| Crystal | Space group | Theory | Result |
|---|---|---|---|
| Hf5Ge3N | P63/mcm | ML-r²SCAN | imaginary part of the interband dielectric function at 3 eV 16.2 |
| Mg3O2S | P21/c | ML-r²SCAN+rVV10 | V/N 12.6 Å³ per atom |
| AuMn5As2 | Pmmn | ML-r²SCAN+rVV10 | crystallographic density Dx 8.13 g/cm3 |
| AsBF5 | C2/c | ML-r²SCAN+U | vib. free energy (298 K) 33 meV/atom |